Within ML-r²SCAN, Zr3Sc11In3NiIr3 (P4/mmm) is found to have a predicted band gap of 0.0 eV.